Estimates, from a fitted model

For each compound: ML-estimated volume per atom V₀ [Å³]; ML-estimated modulus of rigidity [GPa]; ML-estimated thermal conductivity κ [W/(m K)]; ML-estimated heat of formation [eV/atom]
BaEr₂Si₃S₁₀: 22.7 23 0.9 -1.54
GaCuSb2: 24.2 27 29 -0.14
Sr₄Cl₅.₄Br₀.₆O: 25.6 18 1.0 -2.93
GdH₆Au₃C₆N₆O₃: 14.26 9 1.9 -0.24
Ca₃Fe(BN)₃: 13.17 61 5.6 -1.01
Ce₃MnGa₂₄Cu₈: 16.52 48 21 -0.30
Sr₅P₉ (Fdd2, no. 43): 24.7 27 1.8 -0.95
BrC₁₈F₁₅Ge: 13.82 4.6 2.1 -0.84
Cs3YbSmHo3S9: 28.1 26 1.1 -2.19
MnCu₂PO₇ (Cm, no. 8): 11.22 40 2.9 -1.62
MnTi₆O₅N₂H₄: 9.47 80 4.3 -1.90
Br₂H₄MoO₄ (P2₁/c, no. 14): 14.74 9 1.5 -1.13
NbInCu₂: 15.31 53 32 -0.08
Nd₅Bi₃: 30.9 29 3.8 -0.94
LiH4ZrN3: 9.03 34 2.5 -0.69
Na₃Si₃PbO₉F: 13.06 31 1.6 -2.59
CdBi: 30.1 13 10 0.01
SrGeIr: 23.0 33 12 -0.64
Co₂N₇Ru₂ (Fd3̄m, no. 227): 9.36 100 21 0.21
Li₂GaNiF₇ (Imma, no. 74): 10.71 38 2.5 -2.83
GaPb₁₂O₅ (P2₁/c, no. 14): 23.9 14 5.0 -0.59
CCl3SO2F3: 18.77 3.8 1.0 -1.04
Ba₂LiBeB₃O₈: 11.99 34 1.7 -2.96
K₀.₀₈Cs₀.₉₂Tl₀.₈₄Cl₃: 32.8 7.2 0.48 -1.53
CsC₃Br₃O: 25.7 4.3 0.9 -0.55
Hf₃Au₂: 19.78 63 20 -0.48
cesium lithium chromate: 17.73 12 1.6 -2.11
Ba₃Pb₂O₇: 16.84 45 1.5 -2.13
Ta0.75Nb0.25Tc: 15.91 130 59 -0.48
AgAu₃K₃Se₈Y: 27.1 12 0.52 -0.78
TmCu3O2: 12.92 37 9 -1.56
CsRe₆S₈Cl₃: 23.3 15 1.9 -0.76